1. FeO2 in Pca21: ML-r2SCAN, from the Fermi surface average plasma frequency ωp 0.87 eV
2. Nb4Al2Fe2Ni2B5Ir5 in R-3m: ML-r²SCAN Drude plasma energy ħΩ_p 2.24 eV